TiSb₂(112)/Sr₂Ta₂O₇(010)
functional: ML-r2SCAN+rVV10 with HSE06 band edges
remark: this method failed a lab check
n-type SBH: 0.13 eV

hexagonal RhAs₅O₁₂ in P6₃
functional: ML-HSE
predicted band gap: 3.72 eV

rhombohedral Au₆Pd₆Ti₃Hf in R3m
functional: ML-GGA-PBEsol
ΔHf: -0.50 eV per atom

trigonal PbTiBO₃N in P3, neutral N vacancy defect, N-rich
functional: ML-r²SCAN
formation energy: 7.56 eV

non-crystalline Zr₃₂.₂Lu₁.₃O₆₆.₄
functional: ML-r2SCAN+rVV10
remark: a learned potential made the glass
formation energy E_f: -3.67 eV per atom

CaZrO3 in P-42m
functional: ML-HSEsol
remark: without LO-TO splitting
ω_max(Γ): 731 cm⁻¹

Bi(0001) on WC-ended W2C(110) (ζ-Fe2N structure)
functional: ML-r2SCAN+rVV10
remark: this method failed a lab check
interfacial work of separation: 1.62 J m⁻²

tetragonal Ga₄YSr in I-4m2
functional: ML-r²SCAN
plasma frequency: 3.84 eV

β-AlGaO3/β-Ga2O3 on β-Al0.75In0.5Ga0.75O3(−201)
functional: an ML model of a dielectric-dependent hybrid + spin-orbit coupling
remark: this method failed a lab check
valence band lineup (β-AlGaO₃ measured from β-Ga₂O₃): -0.15 eV

non-crystalline Hf₂₄.₈Si₃.₆Te₂.₆Nb₂O₆₇
functional: ML-r²SCAN
remark: a learned potential made the glass
ε(0): 16.8

ScNi₂Ga on a Si(111) substrate
functional: ML-r2SCAN with HSE06 band edges
remark: this method failed a lab check
n-type SBH: 0.29 eV

triclinic TcKH₂S₈ in P-1
functional: ML-r2SCAN+rVV10
mh: 4.4 m_e